We used a machine-learned model to estimate what the named method would give for every value below; these are not calculations or measurements. Some random noise has been added.

Modelling a single As3V defect in Ge (Fd-3m) after capturing the B_i defect (remark: all defects neutral) with ML-predicted HSE06, one finds that the stepwise interstitial binding energy is about 3.6 eV.
Entry for the 1NN complex of one Pd atom in place of a host Ge atom with interstitial Ru in SiGe, ordered as zinc blende (the real alloy is random): ML-predicted HSE06 pair binding strength (energy by which the neutral pair lies below its separate neutral constituents) = 1.98 eV.
For reference, the ML-predicted r2SCAN+rVV10 relaxed adhesion energy (work per area to split the interface, minimized over which surface keeps the impurity) for In(101) on TaN-ended Ta2N(-12-11) (ε-Fe2N structure) with a sheet density of 7.8e14 B atoms per cm² trapped beneath the film (remark: this method has passed no lab check, and failed one on pairs that react) is 1.7 J/m².
The solute segregation energy (energy with the dopant at its preferred interface site less that with it in the semiconductor) obtained with ML-predicted r2SCAN for Sb on a host lattice site sitting between the Zn film and the Ge(001) surface (remark: an idealized interface) is -1.4 eV.
The short answer is that the ML-predicted HSE06 interstitial trapping energy (energy before capture minus energy after, neutral charge states throughout) for the complex formed when one Cu atom in an interstitial position joins the Se3V complex in Si (Fd-3m) is about 2.01 eV.
Using ML-predicted HSE06, we find that the defect binding energy (pair and separate parts all uncharged, positive means bound) for monoclinic ZrO2 with the Se-on-O substitution sitting right next to P at a site normally held by O is 0.5 eV.
System: the Ta interstitial at the Si(111) face beneath a layer of CuGa2 (remark: an idealized interface); functional: ML-predicted r2SCAN; energy of segregation (dopant at the optimal interface site minus dopant in the semiconductor): -1.4 eV.
Evaluating the binding energy (cost of moving the two defects far apart, all species neutral) for the Zr-on-Ge substitution paired with the S interstitial at nearest-neighbour distance in SiGe (F-43m) with ML-predicted HSE06 gives 2.6 eV.
In the ML-predicted HSE06 description of an extra S atom between lattice sites added to a vacant site bordered by three Mg in substitutional positions in germanium, the incremental binding energy (separate cluster and interstitial minus the combined complex, all neutral) is about 4.8 eV.
Going by ML-predicted r2SCAN, the interfacial dopant segregation energy for substitutional As placed at the amorphous Lu0.8Ti0.2O1.6-on-Si(001) interface (remark: an idealized interface; a learned potential made the glass) should be about -0.7 eV.
Estimated work of separation (relaxed, with the impurity staying on whichever surface gives the lower energy) for the Sb(0001)/X1 oxyorthosilicate-type La2SiO5(100) boundary decorated with C at 1/3 monolayer coverage (remark: not checked against measurements) (ML-predicted r2SCAN): 0.4 J/m².
Result for the Fe interstitial at the interface that Si(001) forms with Hf (hcp) (remark: an idealized interface), ML-predicted r2SCAN level, segregation energy (final minus initial energy as the dopant leaves the semiconductor interior for the best interface site): -2.3 eV.
With ML-predicted r2SCAN, the minimum segregation energy (interface minus semiconductor interior, at the most favourable site) for Mg on the Si sublattice located at the SiGe(110)/Zr2Si boundary (remark: an idealized interface) is -2.62 eV.
Our ML-predicted HSE06 estimate of the trap binding energy (last interstitial only, all species neutral, positive if trapped) for a vacancy with two Sn on neighbouring lattice sites in silicon with Pt at an interstitial site attached is 3.44 eV.
With ML-predicted r2SCAN, the segregation energy per atom (most stable interface position minus a position inside the semiconductor) for TiRh3 (relaxed from COD 1537861) on Si(001) with substitutional Sb on the Si site at the interface (remark: an idealized interface) is -1.0 eV.
For an interstitial Ni atom added to the vacancy-dopant cluster AsV in silicon, the attachment energy (one extra neutral interstitial joining a neutral cluster, positive if bound) at the ML-predicted HSE06 level of theory is 3.5 eV.
Note on a single Sn atom replacing Ge paired with Co at an interstitial site at nearest-neighbour distance in SiGe, ordered as zinc blende (the real alloy is random): defect-pair binding energy (all species neutral, positive for attraction) with ML-predicted HSE06 is 0.2 eV.
Note on an extra Co atom on the monolayer immediately neighbouring Se occupying one Mo site in monolayer MoTe2: neutral-pair binding energy (positive when the pair is more stable than its separate neutral parts) with ML-predicted HSE06 is 1.8 eV.
